Machine-learning estimates (not simulated directly).

Calculations on amorphous Al-Zn-Si-O (cation ratio Al:Zn:Si = 45:38:17) with ML-r²SCAN+rVV10 (remark: a learned potential made the glass) yield a ΔE$_f$ of -2.63 eV per atom. Calculations on amorphous germanium-tellurium-selenium (24 at.% Ge, 30 at.% Te and 46 at.% Se) with ML-r²SCAN+rVV10 (remark: a learned potential made the glass) yield a ΔE$_f$ of -0.09 eV per atom. Calculations on amorphous Zn48Sn32In20 oxide with ML-r²SCAN+rVV10 (remark: a learned potential made the glass) yield a ΔE$_f$ of -1.68 eV per atom. Calculations on amorphous Si-Sr-Al-O (cation ratio Si:Sr:Al = 51:35:14) with ML-r²SCAN+rVV10 (remark: a learned potential made the glass) yield a ΔE$_f$ of -3.19 eV per atom. Calculations on amorphous SiC$_{1.857}$ (mass density 2.266 g cm⁻³) with ML-r²SCAN+rVV10 (remark: a learned potential made the glass) yield a ΔE$_f$ of 0.52 eV per atom. With ML-r²SCAN+rVV10, we obtain for amorphous SiC$_{1.5}$N$_{0.441}$ (mass density 2.909 g cm⁻³) (remark: a learned potential made the glass) a ΔE$_f$ of 0.07 eV per atom. Calculations on amorphous SiC$_{0.389}$ (mass density 2.074 g cm⁻³) with ML-r²SCAN+rVV10 (remark: a learned potential made the glass) yield a ΔE$_f$ of 0.38 eV per atom. With ML-r²SCAN+rVV10, we obtain for amorphous germanium-arsenic-selenium (48 at.% Ge, 16 at.% As and 36 at.% Se) (remark: a learned potential made the glass) a ΔE$_f$ of -0.04 eV per atom. Calculations on amorphous Sn-Zn-Al-O (cation ratio Sn:Zn:Al = 43:35:22) with ML-r²SCAN+rVV10 (remark: a learned potential made the glass) yield a ΔE$_f$ of -2.02 eV per atom. With ML-r²SCAN+rVV10, we obtain for amorphous germanium-antimony-selenium (34 at.% Ge, 22 at.% Sb and 44 at.% Se) (remark: a learned potential made the glass) a ΔE$_f$ of -0.08 eV per atom. With ML-r²SCAN+rVV10, we obtain for amorphous Sr-doped SiO$_2$ (12 cation % Sr) (remark: a learned potential made the glass) a ΔE$_f$ of -3.02 eV per atom. Calculations on amorphous molybdenum-cobalt-boron-carbon (52 at.% Mo, 23 at.% Co, 21 at.% B and 4 at.% C) with ML-r2SCAN (remark: a learned potential made the glass) yield a ΔE$_f$ of 0.08 eV per atom. With ML-r²SCAN+rVV10, we obtain for amorphous Mo90Al10 oxynitride with 65% N (remark: a learned potential made the glass) a ΔE$_f$ of -1.16 eV per atom. With ML-r²SCAN+rVV10, we obtain for amorphous germanium-tellurium-sulfur (6 at.% Ge, 87 at.% Te and 7 at.% S) (remark: a learned potential made the glass) a ΔE$_f$ of 0.10 eV per atom. Calculations on amorphous Al-Zr-Ca-O (cation ratio Al:Zr:Ca = 59:37:4) with ML-r²SCAN+rVV10 (remark: a learned potential made the glass) yield a ΔE$_f$ of -3.40 eV per atom. With ML-r²SCAN+rVV10, we obtain for amorphous tungsten-antimony-sulfur (28 at.% W, 16 at.% Sb and 56 at.% S) (remark: a learned potential made the glass) a ΔE$_f$ of -0.47 eV per atom.